Surrogate-model predictions

orthorhombic perovskite barium titanate (010)/copper germanium selenide (010) interface by ML-r2SCAN+rVV10 (remark: this method failed a lab check) => work of interfacial separation 1.14 J m-2